Approximate values from a learned model (not first-principles results):

According to ML-r2SCAN+rVV10, P2/c MgWO4(110) on R-3m RbSmO2(10-14) (remark: this method failed a lab check) has a work of separation of 0.91 J m⁻².
According to ML-r2SCAN+rVV10, I4/mmm In(001) on P4/nmm ZrSiSe(001) (remark: this method failed a lab check) has a work of separation of 0.49 J m⁻².
At the ML-r2SCAN+rVV10 level, Pca21 ZrO2(110) on Pmc21 ScAlN2(010) [wurtzite (10-10)] (remark: this method failed a lab check) shows a work of separation of 2.39 J m⁻².
At the ML-r2SCAN+rVV10 level, a cubic LiCl(100)/tetragonal ZnGeAs2(110) stack (remark: this method failed a lab check) shows a work of separation of 0.24 J m⁻².
At the ML-r2SCAN+rVV10 level, a cubic FeRh(110)/fcc Cu(110) stack (remark: this method failed a lab check) shows a work of separation of 3.55 J m⁻².
According to ML-r2SCAN+rVV10, a cubic Pd3Sn(111)/trigonal BaMg2P2(0001) stack (remark: this method failed a lab check) has a work of separation of 1.51 J m⁻².
At the ML-r2SCAN+rVV10 level, a TiSi2(111) (Fddd)/SnSe(010) (Cmcm) stack, lattice match 2 (remark: this method failed a lab check) shows a work of separation of 0.57 J m⁻².
At the ML-r2SCAN+rVV10 level, a trigonal HfS2(0001)/tetragonal CsN3(101) stack, lattice match 2 (remark: this method failed a lab check) shows a work of separation of 0.21 J m⁻².